Estimates, from a fitted model

# ML-estimated Debye temperature θ_D [kelvin]; ML-estimated melting point [kelvin]; ML-estimated enthalpy of formation [eV/atom]; ML-estimated atomic volume [Å³]; ML-estimated modulus of compression [GPa]
NdLiIn4Se2S6 239 1300 -1.12 23.4 53
SnAu₂ 161 850 -0.12 19.47 108
Ta₀.₁₅Mo₀.₈₅B₂ 745 2600 -0.44 8.69 287
NaCuVO4 429 1200 -1.96 11.88 70
GePd3 297 1400 -0.49 14.40 176
ZnNbS₂ (space group P6₃/mmc) 329 1400 -1.08 17.35 85
Pt₀.₀₅Cu₀.₉₅Ir₇ 372 2300 0.03 13.95 316
P2S3 226 580 -0.25 23.1 13.7